| Formula | Symmetry | Method | Result |
|---|---|---|---|
| FeNbNi6 | Fm-3m, No. 225 | ML-r²SCAN | maximum local magnetic moment 3.32 Bohr magnetons |
| O3SiYb | C2/c, No. 15 | ML-r²SCAN | longitudinal speed of sound 4.89 km/s |
| NaO2Sc | R-3m, No. 166 | ML-r²SCAN | B/G 1.45 |
| Hg3InRbS6Zn | I-42d, No. 122 | ML-r2SCAN+rVV10 and r2SCAN | polaron mass for holes 1.15 m_e |